Approximate values from a learned model for known or invented materials.

Ru4AlMnY(110) slab (P422) by ML-r²SCAN → work function Φ 3.77 eV
BaLaSbO5 (P-1) by ML-HSE → optical permittivity ε_opt 3.58
Rh(001) on KCl(110) (rock salt structure) by ML-r2SCAN+rVV10 with HSE06 band edges → electron injection barrier 2.57 eV
Te0.35Sb0.24Ge0.24Ag0.17 glass by ML-r2SCAN+rVV10 (remark: a learned potential made the glass) → mass per unit volume 6.30 g/cm³
Cd3Cs4Te7 (Cm), V_Te by ML-DD-RSH-CAM (remark: further charges may be stable) → (1+/0) thermodynamic transition level above the valence band edge 0.77 eV
bilayer of I2Te2S by ML-r2SCAN+rVV10 (remark: this method failed a lab check) → W_sep 0.264 J/m2
K2SiF6 (111)/GeSb2Te4 (0001) by ML-r2SCAN+rVV10 (remark: this method failed a lab check) → ideal work of separation 0.17 J/m2
In0.0625Al0.9375Sb/ZnTe on GaSb(001) by ML-HSE06 with spin–orbit coupling (remark: this method failed a lab check) → VBO (first layer relative to the second layer) 0.42 eV
ZnGeSiO5 (P1), migration of the silicon vacancy, ion charge: 2, path: the easiest by ML-r2SCAN on a learned potential's paths → E_m 2.41 eV
Hf7SiO16 (Immm) by ML-r²SCAN → incompressibility 221 GPa
Ir2Co7In8Lu3Sr4 (P-3m1) by ML-r²SCAN → shear modulus 31.0 GPa
Ga2SnTe4 (I-4) by ML-r2SCAN+rVV10 → formation energy per atom -0.28 eV/atom